Estimates, from a fitted model

compound | ML-estimated average atomic volume [Å^3]
P$_{3}$C$_{2}$Cl$_{9}$F$_{20}$ = 17.85
CuP2H16O10 = 8.97
RbSe = 39.7
Sr2TiMoO6 = 12.19
RbLi3SnO4 = 12.89
CaH$_{8}$C$_{12}$I$_{2}$N$_{2}$O$_{4}$ = 13.37
Ag$_{2}$Rb = 28.8
CsAu3Se0.7S1.3 = 28.6
TmCu3Si = 14.86
KH6C6SIN4 = 14.00
Cu$_{0.9}$Mn$_{0.1}$SeO$_{3}$ = 12.87
Sr$_{6}$LaBrO$_{7}$ = 19.02
Bi$_{4}$TeO$_{5}$ = 18.52
Bi$_{5}$TiCe$_{3}$ = 28.7
Fe$_{2}$Li$_{2}$S$_{3}$O$_{12}$ = 11.60
C$_{12}$H$_{20}$F$_{8}$N$_{2}$Ni$_{3}$O$_{2}$ = 9.35